Estimates for ideal, clean interfaces

| crystal | functional | remark | ideal work of separation [J/m^2] |
|---|---|---|---|
| P63/mmc Co(0001) on P63/mmc WB2(0001) | ML-r2SCAN+rVV10 | - | 5.36 |
| LaRh(001) [Cmcm] deposited on VB2(10-11) [P6/mmm] | ML-r2SCAN+rVV10 | - | 2.48 |
| Fm-3m Co(100) on Pm-3m SmRh(100) | ML-r2SCAN+rVV10 | - | 3.84 |
| I4/mmm SrGa4(103) on Fm-3m TiC(100) | ML-r2SCAN+rVV10 | - | 1.61 |
| TaN(100) [Fm-3m] deposited on Sb(0001) [R-3m] | ML-r2SCAN+rVV10 | - | 1.15 |
| Ta2B(001) [I4/mcm] deposited on BaMg2Sb2(0001) [P-3m1] | ML-r2SCAN+rVV10 | this method failed a lab check: work of separation | 1.74 |
| I41/amd MoB(001) on Fm-3m DyH2(111) | ML-r2SCAN+rVV10 | - | 2.65 |
| Ag2F(01-11) [P-3m1] deposited on BN(0001) [P63/mmc] | ML-r2SCAN+rVV10 | this method failed a lab check: work of separation | 0.43 |
| PbS(110) [Fm-3m] deposited on Ca2ZnN2(001) [I4/mmm] | ML-r2SCAN+rVV10 | - | 0.75 |
| Hf(0001) [P63/mmc] deposited on Cr5B3(101) [I4/mcm] | ML-r2SCAN+rVV10 | - | 5.52 |
| SrSb2O6(11-20) [P-31m] deposited on TcP3(100) [Pnma] | ML-r2SCAN+rVV10 | - | 1.91 |
| Ru(0001) [P63/mmc] deposited on V2AlC(0001) [P63/mmc] | ML-r2SCAN+rVV10 | - | 6.09 |